Machine-learning estimates, not calculations

Task: estimate the estimated r2SCAN+rVV10 result for Sr(001) deposited on NaCl(001) (remark: this method failed a lab check: a work of adhesion's change between two substrates).
Answer: W_sep 0.2 J/m²

Task: estimate the estimated r2SCAN+rVV10 result for Fm-3m PbSe(100) on C2/m AlNbO4(110).
Answer: W_sep 0.53 J/m²

Q: What does estimated r2SCAN+rVV10 give for Mo₃Si(100) (Pm3̄n) on RhSi(111) (P2₁3)?
A: The W_sep is 4.44 J/m².

Q: What does estimated r2SCAN+rVV10 give for NdS(100) (Fm3̄m) on AlP(100) (F4̄3m) (remark: this method failed a lab check: work of separation)?
A: The W_sep is 1.53 J/m².

Task: estimate the estimated r2SCAN+rVV10 result for Ca(111) deposited on YVO₄(110) (remark: this method failed a lab check: a work of adhesion's change between two substrates).
Answer: W_sep 1.36 J/m²

Q: What does estimated r2SCAN+rVV10 give for AlGaAs₂(001) (P4̄m2) [zincblende (100)] on Sr₃Ti₂O₇(001) (I4/mmm)?
A: The W_sep is 1.18 J/m².

Task: estimate the estimated r2SCAN+rVV10 result for P6222 NbGe2(10-10) on Cmc21 Sr2Nb2O7(010) (remark: this method failed a lab check: work of separation).
Answer: W_sep 1.08 J/m²

Q: What does estimated r2SCAN+rVV10 give for Pb(001) deposited on MgTiO₃(101̄4) (remark: this method failed a lab check: a work of adhesion's change between two substrates)?
A: The W_sep is 0.41 J/m².